Machine-learning estimates, not calculations

At the ML-predicted hybrid DFT (HSE06) level, C on O's site next to interstitial O in α-Al2O3 (space group R-3c) (remark: shallow levels aren't counted) shows a transition level above valence band (0/-1) of 4.85 eV.

According to estimated hybrid DFT (HSE06), a strontium–vacancy defect pair (Sr_B–V_B) in h-boron nitride (space group No. 194) (remark: shallow levels aren't counted) has a transition level above valence band (0/-1) of 2.38 eV.

At the ML-estimated hybrid DFT (HSE06) level, La on Ga's site next to interstitial vanadium (V, which isn't a vacancy) in wurtzite GaN (space group P63mc) (remark: shallow levels aren't counted) shows a transition level above valence band (+1/0) of 2.89 eV.

According to surrogate hybrid DFT (HSE06), a sulfur–sodium defect pair (S_N–Na_i) in β-silicon nitride (remark: shallow levels aren't counted) has a transition level above valence band (+2/0) of 3.54 eV.

According to ML-estimated hybrid DFT (HSE06), Hf on Al's site next to Sb on Al's site in wurtzite AlN (space group P63mc) (remark: shallow levels aren't counted) has a transition level above valence band (+3/+1) of 2.85 eV.

At the ML-hybrid DFT (HSE06) level, a carbon–indium defect pair (C_O–In_Ge) in rutile germanium dioxide (remark: shallow levels aren't counted) shows a transition level above valence band (+1/-1) of 2.41 eV.

According to surrogate hybrid DFT (HSE06), a lanthanum–zirconium defect pair (La_Zr–Zr_Hf) in ordered Hf0.5Zr0.5O2 (space group No. 7) (ordered alloy structure) (remark: shallow levels aren't counted) has a transition level above valence band (+2/+1) of 0.47 eV.

At the ML-estimated hybrid DFT (HSE06) level, an indium–tellurium defect pair (In_Ca–Te_F) in calcium fluoride (CaF2) (space group No. 225) (remark: shallow levels aren't counted) shows a transition level above valence band (+2/+1) of 3.08 eV.